Compound; Symmetry; Method; Remark; Result
Ni3Co2Ru; P4/mmm; ML-DFT-r2SCAN; -; imaginary dielectric function ε2(633 nm) 29
Si25.2Mg11.1Hf5O33.5N25.3 glass; -; ML-r2SCAN+rVV10; a learned potential made the glass; mean cationic coordination number ⟨CN⟩ 4.4
C2/m Ga2O3(100) on P42/mnm MnO2(110); -; ML-r2SCAN+rVV10 with HSE06 band edges; -; conduction band step from MnO2 to Ga2O3 2.6 eV
La6Cu2Al; Immm; ML-DFT-r2SCAN; -; D(EF) 1.0 per eV per atom